The numbers that follow are not calculations or measurements: all are machine-learned estimates of what the specified method would give. Some random noise has been added.

In this work, the segregation energy (dopant energy at the best interface site minus that inside the semiconductor) for interstitial H at the boundary between SiGe(001) and a film of amorphous SrO (remark: an idealized interface; a learned potential made the glass) at the ML-r2SCAN level is -0.5 eV.
Entry for one F atom in an interstitial position located at the SiGe(001)/Li (bcc) boundary (remark: an idealized interface): ML-r2SCAN interface segregation energy (referenced to the dopant inside the semiconductor, negative if the best interface site attracts it) = about -0.5 eV.
Q: What is the ML-r2SCAN dopant segregation energy (positive if the dopant prefers the semiconductor interior to every interface site) for S on a host lattice site at the interface that Ge(111) forms with Nb (remark: an idealized interface)? A: about -3.6 eV.
Going by ML-r2SCAN, the segregation energy (best interface site versus semiconductor bulk, negative values favour pile-up) for Zn substituting for Si at the amorphous HfTiO4/Si(001) interface (remark: an idealized interface; a learned potential made the glass) should be 0.06 eV.
In ML-r2SCAN, the segregation energy per atom (most stable interface position minus a position inside the semiconductor) associated with LaSi on Ge(110) with a substitutional Al atom at the interface (remark: an idealized interface) is about -0.4 eV.
At the ML-r2SCAN level, the dopant segregation energy for a single P atom replacing Si at the interface between YGa6 (relaxed from COD 1523759) and SiGe(001) (remark: an idealized interface) is about -0.6 eV.
With ML-r2SCAN, the interface segregation energy (referenced to the dopant inside the semiconductor, negative if the best interface site attracts it) for the Nb interstitial at the plane of contact between PdGe (MnP type) and Si(001) (remark: an idealized interface) is -1.8 eV.
For F at an interstitial site at the interface of amorphous Y2Zr2O7 on Si3Ge(001) (remark: an idealized interface; a learned potential made the glass), the ML-r2SCAN energy of segregation (dopant at the optimal interface site minus dopant in the semiconductor) is -1.7 eV.
The bulk-to-interface segregation energy that ML-r2SCAN assigns to the Ta (bcc)/Si(110) interface with the Bi_Si substitutional defect (remark: an idealized interface) is -1.16 eV.
If ML-r2SCAN is used for the HfMo2/Si(110) interface with an extra F atom between lattice sites (remark: an idealized interface), the resulting dopant segregation energy (best interface site relative to the semiconductor interior, negative if the interface is preferred) is -1.51 eV.
For the W interstitial at the interface of Ge(001) with an overlayer of PdGe (MnP type) (remark: an idealized interface), the ML-r2SCAN dopant segregation energy (best interface site relative to the semiconductor interior, negative if the interface is preferred) is -2.7 eV.
In the ML-r2SCAN description of an extra Sc atom between lattice sites sitting between the ScSi film and the Ge(001) surface (remark: an idealized interface), the minimum segregation energy (interface minus semiconductor interior, at the most favourable site) is -2.63 eV.
Density functional theory with ML-r2SCAN puts the interface segregation energy (referenced to the dopant inside the semiconductor, negative if the best interface site attracts it) for the Zn_i defect at an interface site in the ZrSi/Si(110) stack (remark: an idealized interface) at about -1.4 eV.
